# Surrogate-model predictions (not simulated directly)

Calculations on Mn2Ga28BrClO48 (P2_1, no. 4) with ML-HSE06 yield a predicted band gap Eg of 2.02 eV.

Calculations on the MnGeO4 (211) surface (Pmmm, no. 47) (from the bulk band edges) with ML-r2SCAN yield a VBM depth below vacuum of 7.74 eV.